ML-r²SCAN+rVV10 gives Ag₇CuNp₈Rb₈Te₂₄ (P1̄) an energy of formation of -0.98 eV/atom.

ML-r²SCAN predicts that Nd₂ThPt₂ intermetallic (R3̄) has an energy of formation of -1.02 eV/atom.

ML-r²SCAN+rVV10 predicts that GePb₂S₄Sn (Imma) has an energy of formation of -0.46 eV/atom.

ML-r²SCAN+rVV10 gives C40H26Rb2Te8 (C2/c) an energy of formation of 0.05 eV/atom.